Machine-learning estimates for possibly hypothetical materials:

With ML-r2SCAN+rVV10, we obtain for Mo3InYO8 [R-3m] an estimated least direct gap of 0.90 eV.

With ML-r²SCAN, we obtain for Ba2GaSn3Ir2Ru14 [R-3m] a resistivity times mean free path along worst axis of 53 ×10⁻¹⁶ Ω m².

With ML-r2SCAN + spin-orbit coupling, we obtain for Si6BH6ClO2 [Immm] a valence spin splitting coefficient α of 0.0000 eV Å.

With ML-r2SCAN+rVV10, we obtain for BiGa5P4 [P3m1] an interband ε2 (1 eV) of 1.22.

With ML-r2SCAN shifted to the HSE06 gap, we obtain for RhNaSeS [R3m] an onset of direct absorption at 1 per μm of 2.04 eV.

Calculations on PuCsO4 [P21/c] with ML-r2SCAN shifted to the HSE06 gap yield a refractive index at 589 nm of 2.14.

Calculations on RuSn2Zn2TaSc2 [P4/mmm] with ML-r²SCAN yield an interband ε2 (5 eV) of 10.9.

Calculations on the neutral oxygen vacancy (VO) in Fe2PbBaO5 [P4/nmm] (μ_O at the O-rich limit) with ML-r2SCAN+U yield a unrelaxed formation energy of 4.28 eV.

Calculations on SnFeLaRaO6 [Immm] with ML-r2SCAN+U and HSE06 yield a total infrared intensity of 9546 km/mol.

With ML-r²SCAN, we obtain for Au2La6S [I41/amd] a cohesive energy of 4.61 eV/atom.

With ML-r²SCAN, we obtain for ScNiCuSn [F-43m] an interband ε2 (1.5 eV) of 28.4.

With ML-r²SCAN, we obtain for Zr3SiSn [Cmcm] an interband ε2 (5 eV) of 10.1.

With ML-r²SCAN, we obtain for the neutral carbon vacancy (VC) in Ga4AlTi12Ge7C4 [I-4m2] (μ_C at the C-rich limit) a change of net moment of 0.00 μB.

With ML-r2SCAN+U and HSE06, we obtain for Mn2Ga2O5 [Ima2] a largest shear d of 9.1 pC/N.

With ML-r²SCAN, we obtain for Pb4Sr3BaS12 [Pnma] a vibrational free energy (600 K) of -182 meV/atom.

With ML-r²SCAN, we obtain for orthorhombic NiMo2B2 a permittivity at 633 nm (ε2) of 26.5.

With ML-r2SCAN+rVV10 shifted to the HSE06 gap, we obtain for KSn3AsSb2 [Pmc21] an efficiency of an ideal solar cell 0.5 μm thick by direct absorption of 18.7 %.

Calculations on Zn2Ru2Er2C [C2/m] with ML-r²SCAN yield a hydrostatic bulk modulus of 121 GPa.

With ML-GGA-PBEsol, we obtain for CoAlSe4 [P-42m] a states at Fermi level of 0.484 per eV per atom.

With ML-r2SCAN+rVV10, we obtain for BiP3 [Pm] a highest phonon frequency of 435 cm-1.

Calculations on Ba3P2O8 [R-3m] with ML-r2SCAN+rVV10 yield a distance to the next valence band of 0.002 eV.

Calculations on Au2BaSi2 [C2/c] with ML-r²SCAN yield an absorption of a small sphere in water (400 to 700 nm) of 17.8 μm²/μm³.

Calculations on Pd2TiSrSi2 [P-3m1] with ML-r²SCAN yield a daylight through a 10 nm film of 25.9 %.

Calculations on Ba4Ta4NbGe6Pd4 [P-6] with ML-r²SCAN yield a states at Fermi level of 0.493 per eV per atom.